Estimated by a model fitted to DFT

* wurtzite AlN, zinc on the aluminum site adjacent to silicon on the aluminum site (Zn(Al)–Si(Al)): ML-predicted hybrid DFT (HSE06) association energy for (Si(Al)-Zn(Al))^× formed from Si(Al)^• + Zn(Al)′ (isolated defects minus complex) 0.64 eV